1. Sc4Si2Ge5 [C2/m]: ML-DFT-r2SCAN speed of longitudinal sound waves 5.82 km s⁻¹
2. Al2Zn5CrGa2 [P4/mmm]: ML-DFT-r2SCAN speed of longitudinal sound waves 4.57 km s⁻¹
3. orthorhombic Ta2Mo3Sb3 [Ibam, No. 72]: ML-DFT-r2SCAN speed of longitudinal sound waves 4.07 km s⁻¹
4. rhombohedral ordered Hf0.5Zr0.5Nb3N3 [R-3m, No. 166]: ML-DFT-r2SCAN speed of longitudinal sound waves 7.36 km s⁻¹